Estimated by a model fitted to DFT

Compound & Symmetry & Case & Method & Remark & Result \\
\hline
HfZrO4 & Pc & C on Zr's site next to interstitial Na, an ordered alloy & estimated HSE & - & pair binding energy (neutral defects, energy released on pairing) 2.09 eV \\
zinc-blende InP & - & complex formed by an O-for-P substitution and a P monovacancy & ML-estimated HSE & - & pair binding energy (Fermi level at the conduction band minimum, energy released on pairing) 0.63 eV \\
theta-Al$_2$O$_3$ & #12 & complex formed by a Be-for-Al substitution and a vanadium interstitial defect & surrogate HSE & - & pair binding energy (neutral defects, energy released on pairing) 5.35 eV \\
baddeleyite-type HfO$_2$ & - & complex formed by a Cu interstitial defect and a K interstitial defect & surrogate HSE & - & pair binding energy (Cu$_{i}$[2+] + K$_{i}$[+] -> (Cu$_{i}$–K$_{i}$)[3+], energy released on pairing) -0.29 eV \\
OZn & #186 & diffusion of Zn-site Re via Zn vacancies, wurtzite, 3+ charge state & estimated r²SCAN & - & migration barrier 2.28 eV \\
2H-MoS$_2$ & - & complex formed by a Re-for-Mo substitution and a Si-for-Mo substitution & surrogate HSE & shallow levels aren't counted & (0/-) acceptor level above the valence band 0.34 eV \\
CdTe & #216 & interstitial Mn diffusion, zinc-blende, 1+ charge state & ML-estimated r²SCAN & - & migration barrier 0.45 eV \\
O$_2$Zr & #137 & diffusion of Zr-site Ni via Zr vacancies, tetragonal, 2+ charge state & surrogate r²SCAN & - & migration barrier 3.19 eV \\
Si & #227 & interstitial Ti diffusion, diamond-cubic, 2+ charge state & ML-HSE & - & migration barrier 1.57 eV \\
wurtzite AlN & P63mc & As on N's site next to Hf on Al's site & estimated HSE & shallow levels aren't counted & (3+/2+) triple donor level above the valence band 0.28 eV \\
Y3Al5O12 & Ia-3d & Sb migration by the interstitial mechanism, garnet, charge +3 & ML-HSE & - & migration barrier 1.16 eV \\
wurtzite GaN & - & complex formed by a Sn-for-Ga substitution and a Be interstitial defect & ML-HSE & - & pair binding energy (Fermi level at the valence band maximum, energy released on pairing) -1.06 eV \\
SiC & F-43m & Re migration by the vacancy mechanism, 3C, on Si's site, paired with a vacancy of Si, charge +3 & ML-estimated r²SCAN & - & migration barrier 4.9 eV \\
low quartz (O$_2$Si) & - & complex formed by a Ca-for-Si substitution and a native O interstitial & ML-predicted HSE & - & pair binding energy (Ca$_{Si}$[-] + O$_{i}$[0] -> (Ca$_{Si}$–O$_{i}$)[-], energy released on pairing) 2.21 eV \\
GaInO$_4$Zn & #10 & complex formed by an In monovacancy and a Cr interstitial defect, alloy with ordered site occupancy & surrogate HSE & - & pair binding energy (neutral defects, energy released on pairing) 7.05 eV \\
zinc-blende AsGa & #216 & complex formed by a Li interstitial defect and a Li interstitial defect & ML-predicted HSE & - & pair binding energy (neutral defects, energy released on pairing) -0.12 eV \\
hexagonal BN & - & complex formed by an In-for-B substitution and a Ni interstitial defect & estimated HSE & shallow levels aren't counted & (2+/+) double donor level above the valence band 0.48 eV \\
GaP & #216 & interstitial Ba diffusion, zinc-blende, 2+ charge state & ML-estimated r²SCAN & - & migration barrier 1.38 eV \\
β-Ga$_2$O$_3$ & - & complex formed by an As-for-Ga substitution and a H interstitial defect & ML-estimated HSE & - & pair binding energy (Fermi level at the conduction band minimum, energy released on pairing) 0.44 eV \\
O$_3$SrTi & #140 & interstitial F diffusion, tetragonal, 1- charge state & surrogate r²SCAN & - & migration barrier 1.08 eV \\
beta-Si3N4 & P63/m & Fe on Si's site next to interstitial Mn & ML-predicted HSE & shallow levels aren't counted & (2+/+) double donor level above the valence band 0.54 eV \\
bixbyite In2O3 & Ia-3 & N on O's site next to Ti on In's site & estimated HSE & - & pair binding energy (N$_{O}$[3+] + Ti$_{In}$[+] -> (N$_{O}$–Ti$_{In}$)[4+], energy released on pairing) -0.53 eV \\
OSn & #129 & diffusion of O-site As via O vacancies, tetragonal, 1+ charge state & surrogate r²SCAN & - & migration barrier 1.71 eV \\
MgO & #225 & complex formed by a B-for-Mg substitution and a Re-for-Mg substitution & surrogate HSE & - & pair binding energy (B$_{Mg}$[0] + Re$_{Mg}$[-] -> (B$_{Mg}$–Re$_{Mg}$)[-], energy released on pairing) 1.84 eV \\